# Learned estimates of DFT results for materials that may not exist (not calculations)

We ran ML-r²SCAN on CoIn2La (Cmcm, no. 63) and found that its intensity reflection coefficient at 633 nm is 53 %.
When S4Sc3 (C2/m, no. 12) is calculated with ML-r²SCAN, the intensity reflection coefficient at 633 nm is 11 %.
When CoPd6Zn2 (P-62m, no. 189) is calculated with ML-r²SCAN, the intensity reflection coefficient at 633 nm is 64 %.
When Hf2Mo2NbY4 (P-1, no. 2) is calculated with ML-r²SCAN, the intensity reflection coefficient at 633 nm is 55 %.
We ran ML-r²SCAN on Pd2Pt3Sc (Cmmm, no. 65) and found that its intensity reflection coefficient at 633 nm is 59 %.
When IrPt3Cu2 (P4/mmm) is calculated with ML-r²SCAN, the intensity reflection coefficient at 633 nm is 73 %.
We ran ML-r²SCAN on CaGa4 (C2/m, no. 12) and found that its intensity reflection coefficient at 633 nm is 59 %.
We ran ML-r2SCAN+rVV10 on Ba2CoSi2Sn (P-4m2, no. 115) and found that its intensity reflection coefficient at 633 nm is 41 %.
We ran ML-r2SCAN+rVV10 on Sn9Te8 (P4/m, no. 83) and found that its intensity reflection coefficient at 633 nm is 67 %.
We ran ML-r²SCAN on InN2Y4 (Cmcm, no. 63) and found that its intensity reflection coefficient at 633 nm is 39 %.
When La3Zn8Rh4O3 (C2/m) is calculated with ML-r²SCAN, the intensity reflection coefficient at 633 nm is 51 %.
We ran ML-r²SCAN on CuGa10La2 (I4/mmm, no. 139) and found that its intensity reflection coefficient at 633 nm is 63 %.
We ran ML-r²SCAN on Ba2CaMg3Sn4 (P-4m2, no. 115) and found that its intensity reflection coefficient at 633 nm is 45 %.
We ran ML-r²SCAN on Ag2Au3BaIn2Sr4 (I4mm, no. 107) and found that its intensity reflection coefficient at 633 nm is 60 %.
We ran ML-r2SCAN+rVV10 on As3SnTe2 (Immm, no. 71) and found that its intensity reflection coefficient at 633 nm is 86 %.
When Fe7Hf (Fm-3m, no. 225) is calculated with ML-r²SCAN, the intensity reflection coefficient at 633 nm is 59 %.
We ran ML-r²SCAN on Co5IrMn6 (Immm, no. 71) and found that its intensity reflection coefficient at 633 nm is 43 %.
When La3Pd4Sb (Pm, no. 6) is calculated with ML-r²SCAN, the intensity reflection coefficient at 633 nm is 49 %.
We ran ML-r²SCAN on Co2Hf (P-3m1, no. 164) and found that its intensity reflection coefficient at 633 nm is 59 %.
We ran ML-r2SCAN+rVV10 on PtSeTe (P3m1, no. 156) and found that its intensity reflection coefficient at 633 nm is 58 %.
We ran ML-r²SCAN on Au4In3Ta2 (Cmce, no. 64) and found that its intensity reflection coefficient at 633 nm is 58 %.
We ran ML-r²SCAN on MgAl6CuOsPt (Amm2) and found that its intensity reflection coefficient at 633 nm is 54 %.
When Ag6SbSn (Pmm2, no. 25) is calculated with ML-r²SCAN, the intensity reflection coefficient at 633 nm is 62 %.
When Sn4Au3Ge (Immm) is calculated with ML-r²SCAN, the intensity reflection coefficient at 633 nm is 78 %.
When Se6SrTa3 (P63/mcm, no. 193) is calculated with ML-r2SCAN+rVV10, the intensity reflection coefficient at 633 nm is 33 %.
We ran ML-r²SCAN on AlCoPd2 (P4/mmm, no. 123) and found that its intensity reflection coefficient at 633 nm is 61 %.
When Ca10Cu2La2Se3Zr (R3m, no. 160) is calculated with ML-r²SCAN, the intensity reflection coefficient at 633 nm is 53 %.
We ran ML-r²SCAN on AgCo18MgV4 (P63/mmc, no. 194) and found that its intensity reflection coefficient at 633 nm is 64 %.
When AgAl4La2Si3 (P-4m2, no. 115) is calculated with ML-r²SCAN, the intensity reflection coefficient at 633 nm is 61 %.
When Ca8CuGa2 (C2/m, no. 12) is calculated with ML-r²SCAN, the intensity reflection coefficient at 633 nm is 58 %.
When ZrSn2In10 (Fmmm) is calculated with ML-r²SCAN, the intensity reflection coefficient at 633 nm is 77 %.
When AlCu10Hf4Pd6Y5 (P3m1, no. 156) is calculated with ML-r²SCAN, the intensity reflection coefficient at 633 nm is 54 %.